Neural-network predictions for materials that may not exist (not calculations):

Ba0.5Pb0.5Sn0.75Ti0.25O3/SrSnO3 heterojunction on a (001) KNbO3 substrate | an ML model of a dielectric-dependent hybrid+SOC (remark: this method failed a lab check) | conduction-band edge of SrSnO3 above that of Ba0.5Pb0.5Sn0.75Ti0.25O3 -0.47 eV
PbHfO3/BiYO3 heterojunction on a (001) BaSn0.5Ge0.5O3 substrate | an ML model of a dielectric-dependent hybrid+SOC (remark: this method failed a lab check) | conduction-band edge of BiYO3 above that of PbHfO3 0.77 eV
PbZr0.5Hf0.5O3/KNbO3 heterojunction on a (001) Sr0.5Pb0.5TiO3 substrate | an ML model of a dielectric-dependent hybrid+SOC (remark: this method failed a lab check) | conduction-band edge of KNbO3 above that of PbZr0.5Hf0.5O3 -1.08 eV
Ca0.5Pb0.5Zr0.5Ge0.5O3/NaSbO3 heterojunction on a (001) LaAl0.5Ga0.5O3 substrate | an ML model of a dielectric-dependent hybrid+SOC (remark: this method failed a lab check) | conduction-band edge of NaSbO3 above that of Ca0.5Pb0.5Zr0.5Ge0.5O3 -2.59 eV
β-(Al0.375Ga0.625)2O3/β-Al1.25In0.25Ga0.5O3 heterojunction on a (010) β-Al0.5Ga1.5O3 substrate | an ML model of a dielectric-dependent hybrid+SOC (remark: this method failed a lab check) | conduction-band edge of β-Al1.25In0.25Ga0.5O3 above that of β-Al0.75Ga1.25O3 -0.07 eV
LaScO3/YInO3 on LaGa0.75Sc0.25O3(001) | an ML model of a dielectric-dependent hybrid+SOC (remark: this method failed a lab check) | conduction-band edge of YInO3 above that of LaScO3 -1.23 eV
CaSnO3/La0.5Bi0.5Al0.25Sc0.75O3 heterojunction on a (001) SrZrO3 substrate | an ML model of a dielectric-dependent hybrid+SOC (remark: this method failed a lab check) | conduction-band edge of La0.5Bi0.5Al0.25Sc0.75O3 above that of CaSnO3 0.73 eV
LaAl0.75Lu0.25O3/Ba0.5Pb0.5Sn0.25Ti0.75O3 heterojunction on a (001) Ba0.5Pb0.5TiO3 substrate | an ML model of a dielectric-dependent hybrid+SOC (remark: this method failed a lab check) | conduction-band edge of Ba0.5Pb0.5Sn0.25Ti0.75O3 above that of LaAl0.75Lu0.25O3 -2.86 eV
BaSn0.25Ti0.75O3/K0.5Na0.5TaO3 heterojunction on a (001) PrScO3 substrate | an ML model of a dielectric-dependent hybrid+SOC (remark: this method failed a lab check) | conduction-band edge of K0.5Na0.5TaO3 above that of BaSn0.25Ti0.75O3 0.24 eV
La0.5Y0.5InO3/BaZr0.5Ti0.5O3 heterojunction on a (001) PbTiO3 substrate | an ML model of a dielectric-dependent hybrid+SOC (remark: this method failed a lab check) | conduction-band edge of BaZr0.5Ti0.5O3 above that of La0.5Y0.5InO3 -1.03 eV
β-Al0.5In0.5GaO3/β-Al1.25In0.5Ga0.25O3 heterojunction on a (010) β-Al0.75In0.5Ga0.75O3 substrate | an ML model of a dielectric-dependent hybrid+SOC (remark: this method failed a lab check) | conduction-band edge of β-Al1.25In0.5Ga0.25O3 above that of β-Al0.5In0.5GaO3 0.49 eV
La0.5Bi0.5ScO3/SrHf0.75Sn0.25O3 heterojunction on a (001) AgNbO3 substrate | an ML model of a dielectric-dependent hybrid+SOC (remark: this method failed a lab check) | conduction-band edge of SrHf0.75Sn0.25O3 above that of La0.5Bi0.5ScO3 1.59 eV
β-Al0.5In0.5GaO3/β-AlGaO3 heterojunction on a (010) β-Al0.25In0.25Ga1.5O3 substrate | an ML model of a dielectric-dependent hybrid+SOC (remark: this method failed a lab check) | conduction-band edge of β-AlGaO3 above that of β-Al0.5In0.5GaO3 1.11 eV
β-Al0.75Ga1.25O3/β-Al1.25Ga0.75O3 on β-Al0.5In0.5GaO3(001) | an ML model of a dielectric-dependent hybrid+SOC (remark: this method failed a lab check) | conduction-band edge of β-Al1.25Ga0.75O3 above that of β-Al0.75Ga1.25O3 0.44 eV
SrHfO3/CaZr0.5Sn0.5O3 on CaZrO3(001) | an ML model of a dielectric-dependent hybrid+SOC (remark: this method failed a lab check) | conduction-band edge of CaZr0.5Sn0.5O3 above that of SrHfO3 0.16 eV
Ca0.5Pb0.5ZrO3/BiYO3 heterojunction on a (001) KNb0.25Sb0.75O3 substrate | an ML model of a dielectric-dependent hybrid+SOC (remark: this method failed a lab check) | conduction-band edge of BiYO3 above that of Ca0.5Pb0.5ZrO3 -0.68 eV
β-Al0.75In0.5Ga0.75O3/β-AlGaO3 heterojunction on a (−201) β-Al0.75Ga1.25O3 substrate | an ML model of a dielectric-dependent hybrid+SOC (remark: this method failed a lab check) | conduction-band edge of β-AlGaO3 above that of β-Al0.75In0.5Ga0.75O3 0.77 eV
Ba0.5Ca0.5Zr0.5Hf0.5O3/LaScO3 on Sr0.5Pb0.5SnO3(001) | an ML model of a dielectric-dependent hybrid+SOC (remark: this method failed a lab check) | conduction-band edge of LaScO3 above that of Ba0.5Ca0.5Zr0.5Hf0.5O3 0.89 eV
YLuO3/Ca0.5Pb0.5Hf0.75Ti0.25O3 on LaScO3(001) | an ML model of a dielectric-dependent hybrid+SOC (remark: this method failed a lab check) | conduction-band edge of Ca0.5Pb0.5Hf0.75Ti0.25O3 above that of YLuO3 -2.41 eV
AgNbO3/Sr0.5Ca0.5Zr0.75Ti0.25O3 heterojunction on a (001) Ba0.5Sr0.5HfO3 substrate | an ML model of a dielectric-dependent hybrid+SOC (remark: this method failed a lab check) | conduction-band edge of Sr0.5Ca0.5Zr0.75Ti0.25O3 above that of AgNbO3 1.42 eV
β-InLuO3/β-(Al0.625Ga0.375)2O3 heterojunction on a (010) β-Al0.5Ga1.5O3 substrate | an ML model of a dielectric-dependent hybrid+SOC (remark: this method failed a lab check) | conduction-band edge of β-Al1.25Ga0.75O3 above that of β-InLuO3 1.37 eV
Ba0.5Ca0.5HfO3/SrSnO3 heterojunction on a (001) PbSn0.5Ti0.5O3 substrate | an ML model of a dielectric-dependent hybrid+SOC (remark: this method failed a lab check) | conduction-band edge of SrSnO3 above that of Ba0.5Ca0.5HfO3 -1.89 eV
Ba0.5Ca0.5Hf0.25Ti0.75O3/Sr0.5Ca0.5HfO3 on LaScO3(001) | an ML model of a dielectric-dependent hybrid+SOC (remark: this method failed a lab check) | conduction-band edge of Sr0.5Ca0.5HfO3 above that of Ba0.5Ca0.5Hf0.25Ti0.75O3 2.37 eV
YGaO3/NaSbO3 heterojunction on a (001) La0.5Y0.5Sc0.5Lu0.5O3 substrate | an ML model of a dielectric-dependent hybrid+SOC (remark: this method failed a lab check) | conduction-band edge of NaSbO3 above that of YGaO3 -3.18 eV
La0.5Bi0.5ScO3/CaHfO3 on SrTiO3(001) | an ML model of a dielectric-dependent hybrid+SOC (remark: this method failed a lab check) | conduction-band edge of CaHfO3 above that of La0.5Bi0.5ScO3 1.72 eV
BaHf0.75Ti0.25O3/Ba0.5Pb0.5ZrO3 heterojunction on a (001) SrSnO3 substrate | an ML model of a dielectric-dependent hybrid+SOC (remark: this method failed a lab check) | conduction-band edge of Ba0.5Pb0.5ZrO3 above that of BaHf0.75Ti0.25O3 0.43 eV
La0.5Y0.5Al0.75Sc0.25O3/AgTa0.5Nb0.5O3 heterojunction on a (001) SrSnO3 substrate | an ML model of a dielectric-dependent hybrid+SOC (remark: this method failed a lab check) | conduction-band edge of AgTa0.5Nb0.5O3 above that of La0.5Y0.5Al0.75Sc0.25O3 -3.06 eV
La0.5Bi0.5Ga0.5Y0.5O3/PbHf0.25Ge0.75O3 on K0.5Ag0.5NbO3(001) | an ML model of a dielectric-dependent hybrid+SOC (remark: this method failed a lab check) | conduction-band edge of PbHf0.25Ge0.75O3 above that of La0.5Bi0.5Ga0.5Y0.5O3 -0.96 eV
NaSbO3/PbSnO3 heterojunction on a (001) Ca0.5Pb0.5HfO3 substrate | an ML model of a dielectric-dependent hybrid+SOC (remark: this method failed a lab check) | conduction-band edge of PbSnO3 above that of NaSbO3 1.40 eV
β-Al0.25In0.25Ga1.5O3/β-(Al0.25Ga0.75)2O3 heterojunction on a (−201) β-Al0.25Ga1.75O3 substrate | an ML model of a dielectric-dependent hybrid+SOC (remark: this method failed a lab check) | conduction-band edge of β-Al0.5Ga1.5O3 above that of β-Al0.25In0.25Ga1.5O3 0.26 eV
LaInO3/PbHf0.5Ti0.5O3 heterojunction on a (001) PbHf0.5Sn0.5O3 substrate | an ML model of a dielectric-dependent hybrid+SOC (remark: this method failed a lab check) | conduction-band edge of PbHf0.5Ti0.5O3 above that of LaInO3 -0.85 eV
PbHfO3/Ba0.5Pb0.5TiO3 heterojunction on a (001) YScO3 substrate | an ML model of a dielectric-dependent hybrid+SOC (remark: this method failed a lab check) | conduction-band edge of Ba0.5Pb0.5TiO3 above that of PbHfO3 -0.62 eV